These calculated values have been blurred a little, so none is exact

[approximate HSE06] cubic InP (space group F-43m), nearest-neighbour configuration of an empty P lattice site and Cd substituting for In: transition level above valence band (+2/0) = 0.13 eV
[approximate HSE06] zinc-blende AlAs (space group F-43m), O on the As sublattice directly beside the As monovacancy (remark: the host may rearrange around O_As–v_As(+2); O_As–v_As can rearrange into a lower defect; at or just beyond a band edge in HSE06): transition level above valence band (+4/+2) = -0.49 eV
[approximate HSE06] wurtzite GaN, Ca on Ga's site next to interstitial H: binding energy for all-neutral constituents = 4.5 eV
[approximate HSE06] 4H-SiC, complex formed by a Ge substitutional on Si and a vanadium substitutional on Si: binding energy (positive if they attract) (Ge_Si(0) + vanadium_Si(0) → Ge_Si–vanadium_Si(0)) = -0.01 eV